Surrogate-model predictions

When the Na_Hf-Sr_Hf pair in monoclinic HfO2 is calculated with ML-estimated HSE06, the binding energy (positive if they attract) (between neutral defects) is 1.51 eV.
We ran ML-predicted HSE06 on the Ge_Ga-Cr_i complex in wurtzite GaN (P63mc) and found that its binding energy (positive if they attract) (Ge_Ga(+1) + Cr_i(+2) → Ge_Ga–Cr_i(+3)) is -1.03 eV.
When Ga on C's site next to Sn on C's site in diamond (C) is calculated with ML-predicted HSE06, the energy released by the reaction Ga_C(-1) + Sn_C(0) → Ga_C–Sn_C(-1) is -2.42 eV.
When Zr substituting for Al beside a Na_Al substitution in wurtzite AlN is calculated with ML-HSE06, the neutral complex dissociation energy is 4.23 eV.